Surrogate-model predictions

crystal; functional; remark; work of separation [J/m²]
BaSiN2 (010)/rhombohedral LaAlO3 (10-14); estimated r2SCAN+rVV10; -; 0.7
Pm-3n Nb3Te(110) on P63/mmc Zn(0001); estimated r2SCAN+rVV10; -; 3.7
NdCd (110)/Sr2TiO4 (001); estimated r2SCAN+rVV10; this method failed a lab check: work of separation; 1.1
BaS3 (100)/RuAl2 (001); estimated r2SCAN+rVV10; -; 1.6
Hf (0001)–B-terminated TaB2 (0001) interface; estimated r2SCAN+rVV10; this method has passed no lab check, and failed one on pairs that react; 6.7
PtSn2 (110)/TaC (100); estimated r2SCAN+rVV10; -; 1.3
NbAs (001)/FeP2 (010); estimated r2SCAN+rVV10; this method failed a lab check: work of separation; 4.1
Pt (100)/Sc3InN (100); estimated r2SCAN+rVV10; -; 5
MgPd (111)/Ti2C (111); estimated r2SCAN+rVV10; -; 3.6
V3S (101)/Cu3Sn (100); estimated r2SCAN+rVV10; -; 2.7
ScSb (100)/LaP (100); estimated r2SCAN+rVV10; this method failed a lab check: work of separation; 1.6
WSi2 (001)/TaB2 (0001); estimated r2SCAN+rVV10; -; 4.6
Fm-3m ThSe(100) on I4/m Hf5Te4(110); estimated r2SCAN+rVV10; -; 0.9
Ti (0001)–VSi2 (0001) interface; estimated r2SCAN+rVV10; this method has passed no lab check, and failed one on pairs that react; 4.7
Li (110)–Mo-terminated Mo3Si (001) interface; estimated r2SCAN+rVV10; this method has passed no lab check, and failed one on pairs that react; 2.1
Al (111)–Si-terminated Ti3SiC2 (0001) interface; estimated r2SCAN+rVV10; this method has passed no lab check, and failed one on pairs that react; 2.3
Ac (100)/Al (111); estimated r2SCAN+rVV10; -; 1.9
LuMg (100)/NiGe (001); estimated r2SCAN+rVV10; -; 3.2
YCu5 (0001)/Zr5Al3C (0001); estimated r2SCAN+rVV10; -; 3.5
I4/mcm Ni2B(101) on P42/mnm SnO2(100); estimated r2SCAN+rVV10; this method failed a lab check: work of separation; 2.1
Tl (0001)–ZnTiO3 (0001) interface; estimated r2SCAN+rVV10; this method failed a lab check: a work of adhesion's change between two substrates; 0.7
R-3m GeSb2Te4(0001) on R-3m CaUO4(01-12); estimated r2SCAN+rVV10; -; 0.3
RuTe2 (100)/Ba2SnO4 (001); estimated r2SCAN+rVV10; -; 0.4
Pm-3m VRh3(110) on P63/mcm Ti5Si3(10-10); estimated r2SCAN+rVV10; -; 5.6
Pd (111)/CoGe2 (111); estimated r2SCAN+rVV10; -; 3.3
orthorhombic SrZrO3 (010)/Ba2BiSbO6 (01-12); estimated r2SCAN+rVV10; -; 1.6
Sn (110)/IrSi (011); estimated r2SCAN+rVV10; -; 1.8
NdZn (110)/Ni3P (100); estimated r2SCAN+rVV10; -; 3
YGe (001)/YSi (001); estimated r2SCAN+rVV10; -; 2.7
NbIr (101)/trigonal SiO2 (10-10); estimated r2SCAN+rVV10; this method failed a lab check: work of separation; 2.8
ThN (111)/InSiTe3 (0001); estimated r2SCAN+rVV10; this method failed a lab check: work of separation; 1.5
SrAg5 (10-10)/PbTe (100); estimated r2SCAN+rVV10; this method failed a lab check: work of separation; 1.1